Note: every value here is a machine-learned estimate of the named method's result; none was calculated or measured. Some random noise has been added.

Applied to Pt(111) on rhombohedral oxyfluoride-type YOF(0001) with S at a dose of 3.5e14 cm^-2 where the two meet (remark: not checked against measurements), estimated r2SCAN gives the work of separation as 0.1 J/m².
Estimated r2SCAN | rock salt-type VN(001) covered first with H at a dose of 1.1e15 cm^-2 and then with Al(001) (remark: not checked against measurements) | separation energy per unit area (after relaxation, impurity kept on the side that minimizes the energy) | 0.7 J/m2
The estimated r2SCAN+rVV10 functional places the relaxed separation work for the Mg(0001)/Ti-ended 211 MAX-type Ti2AlN(0001) stack with 2.0e14 atoms/cm² of B between the layers (remark: this method has passed no lab check, and failed one on pairs that react) at about 2.61 J/m².
For reference, the estimated r2SCAN+rVV10 work of separation after relaxation for Nb-ended NbB2(0001) (aluminium diboride structure) covered first with 2.4e14 atoms/cm² of S and then with Li(110) (remark: this method has passed no lab check, and failed one on pairs that react) is 2.5 J/m2.
